A fitted model's guesses for known or invented materials.

Within ML-r2SCAN+rVV10, a-Si–B–Hf–O–N (25.8 at.% Si, 10 at.% B, 1.1 at.% Hf, 51.8 at.% O and 11.4 at.% N) (remark: a learned potential made the glass) is found to have an energy of formation ΔE_f of -2.48 eV atom⁻¹.